Estimates from a network trained on simulations for real and hypothetical materials:

At the ML-r2SCAN+rVV10 level, CuAlI2Br2 [C2] shows an effective mass of electrons of 0.38 m0.

According to ML-r2SCAN+rVV10, YBi3S6 [P3] has an effective mass of electrons of 0.65 m0.

According to ML-DFT-r2SCAN, CrCuCaS3 [P21/m] has an effective mass of electrons of 2.30 m0.

According to ML-DFT-r2SCAN, Ba2Ge [Pnma] has an effective mass of electrons of 0.31 m0.

At the ML-HSE06 with spin-orbit coupling where it matters, over all directions level, ZnTl2GeTe4 [I-42m] shows an effective mass of electrons of 0.29 m0.

At the ML-r2SCAN+rVV10 level, CsZn5GaS7 [Pmn21] shows an effective mass of electrons of 0.252 m0.

At the ML-DFT-r2SCAN level, Zn2BaF6 [C2/m] shows an effective mass of electrons of 0.55 m0.

According to ML-DFT-r2SCAN, CdBeSe2 [Pmc21] has an effective mass of electrons of 0.194 m0.

According to ML-r2SCAN+rVV10, Nb7TaCs16At8Br40 [I4mm] has an effective mass of electrons of 5.8 m0.

At the ML-r2SCAN+rVV10 level, C12H13Cl3O [P21] shows an effective mass of electrons of 6.1 m0.

At the ML-r2SCAN+U level, Zn2GaV3O11 [P-1] shows an effective mass of electrons of 6.6 m0.

According to ML-r2SCAN+U, TaCrPb2O6 [Fm-3m] has an effective mass of electrons of 0.44 m0.

According to ML-r2SCAN+rVV10, C12H16Cl3Cu3P4 [P-1] has an effective mass of electrons of 3.7 m0.

At the ML-DFT-r2SCAN level, CuPO4 [P21/c] shows an effective mass of electrons of 2.08 m0.

According to ML-DFT-r2SCAN, Sr6Ti2Zn3SiS15 [Fmm2] has an effective mass of electrons of 2.36 m0.

At the ML-DFT-r2SCAN level, ZnCa5N4 [Pmmn] shows an effective mass of electrons of 0.36 m0.

According to ML-DFT-r2SCAN, FrBaB3H12 [P21212] has an effective mass of electrons of 1.13 m0.

At the ML-r2SCAN+rVV10 level, Ba2GeBr6 [P21/c] shows an effective mass of electrons of 1.18 m0.

At the ML-r2SCAN+rVV10 level, P13H10N2O3 [P-1] shows an effective mass of electrons of 3.5 m0.

At the ML-DFT-r2SCAN level, LuCsTe2 [R-3m] shows an effective mass of electrons of 0.43 m0.

At the ML-r2SCAN+rVV10 level, YTlCs2Cl6 [P21/c] shows an effective mass of electrons of 1.20 m0.

According to ML-r2SCAN+rVV10, Nb4Ba4RbCs3S16 [C2/m] has an effective mass of electrons of 2.31 m0.

According to ML-r2SCAN+rVV10, BeZnICl3 [Cm] has an effective mass of electrons of 0.46 m0.

At the ML-r2SCAN+rVV10 level, Ca5Se4S [Immm] shows an effective mass of electrons of 0.41 m0.